| Formula | Space group | Theory | Remark | Result |
|---|---|---|---|---|
| CsSi₈BiSe₄ | Fd3̄m | ML-DD-r2SCANH with spin-orbit coupling | - | estimated band gap 1.26 eV |
| I4mm PZT 50/50 (110) [perovskite (100)] on a Fm3̄m tantalum carbide (100) substrate | - | ML-r2SCAN+rVV10 | this method failed a lab check | work of separation 1.92 J/m² |
| monolayer tin monosulfide/zirconium silicon telluride interface | - | ML-r2SCAN+rVV10 | - | unrelaxed work of separation 0.33 J/m² |
| Bi₃La₄O₄(001) surface | I4/mmm | ML-r2SCAN+rVV10 | - | work function 4.95 eV |